Estimates for ideal, clean interfaces

crystal; theory; remark; work of separation W_sep [J/m^2]
CsCl-type YAg(110) grown on rhombohedral BaTiO3(11-20); ML-r²SCAN+rVV10; this method failed a lab check: work of separation; 1.83
hexagonal Ta2AlC(0001) grown on C54 RuAl2(001); ML-r²SCAN+rVV10; this method failed a lab check: work of separation; 4.67
tetragonal Mn2Au(110) grown on orthorhombic RuB2(110); ML-r²SCAN+rVV10; -; 3.18
P6/mmm ThNi2(10-11) on Cmcm TiSi2(010); ML-r²SCAN+rVV10; -; 3.7